According to an ML model of a dielectric-dependent hybrid + spin-orbit coupling, the β-Al0.25In0.25Ga1.5O3/β-(AlxGa1−x)2O3 (x = 0.625) interface on a (001) β-Al1.5Ga0.5O3 substrate (remark: this method failed a lab check) has an electron barrier from β-Al0.25In0.25Ga1.5O3 into β-Al1.25Ga0.75O3 of 1.3 eV. At the ML-r2SCAN+rVV10 level, C4H8Cl2O2Sn (P21/c) shows an effective mass of electrons of 2.1 mₑ.